ML-r2SCAN meta-GGA gives Pb₂CaTi₃O₉(001) (#123) an IP of 5.0 eV.
ML-r2SCAN+rVV10 gives Cs₃AsSe₃(011) (#14) an IP of 3.6 eV.
ML-r2SCAN meta-GGA predicts that Tb₂GeO₅(100) (#14) (remark: 4f levels left out) has an IP of 6.2 eV.
ML-r2SCAN meta-GGA gives Mn₄Pm₃Cr₂V₃O₁₆(001) (#3) (remark: 4f levels left out) an IP of 3.5 eV.